Estimates, from a fitted model

Columns: ML-estimated volume per atom [Å³]; ML-estimated shear modulus [GPa]; ML-estimated bulk modulus [gigapascals]
ScCd2Ga intermetallic: 19.69 35.8 75
praseodymium iron terbium oxide Pr21Fe8Tb7O12: 21.9 30.5 72
Cs3In4As4P: 32.7 15.0 26.1
copper antimonide CuSb: 19.56 27.4 71
V2H3C2O3F5: 11.25 17.3 22.0
SbH4NBr6 [C2/c]: 22.7 5.5 11.6
AsRu3: 13.96 88 248
La0.94Nd0.06AgH4C5N2O6: 11.90 13.0 30.7
Ba2MgTeS6: 25.9 22.1 40.0
Na8H7SNO4: 13.26 15.2 25.4
europium copper nitride Eu7Cu44N23: 12.49 40.6 130
CuH10C4ClN2: 9.44 9.0 17.0
Ge5H8Cl4: 17.99 5.9 10.6
CsBCr2O8 [C2/m]: 16.57 11.8 21.2
calcium zinc silver phosphide Ca4Zn2Ag3P5: 20.1 41.8 64
Mn3(SiP2)2: 14.54 84 111
vanadium aluminum nitride V3Al2N: 12.30 111 184
K2LiNdB2O6: 13.31 29.5 64
Sb2AuO5: 13.34 55 120
Na2TiGeO4: 13.51 33.7 62
erbium cobalt platinum boride Er3Co29Pt4B10 [P4/nmm, no. 129]: 10.98 91 212
Te3P6H2Pb4S26: 23.8 11.2 21.7
CsZnCaTa2O8 [P-1, no. 2]: 15.06 38.8 74
Dy3SbN4O: 14.25 72 144
Er2B5F21: 13.30 15.7 24.1
KMgVH2O5 [Pmn21, no. 31]: 12.01 25.7 43.1
cesium indium sulfide Cs3InS3: 36.3 7.9 17.6
lithium gold sulfide LiAu3S2: 20.0 11.2 42.0
Ba7Ga2Sc6O19: 15.19 59 120
zirconium nickel hydride Zr2NiH5: 8.36 59 122
Rb2SmO3: 20.2 23.9 57
K2CoH2C4N4O: 15.51 9.7 18.4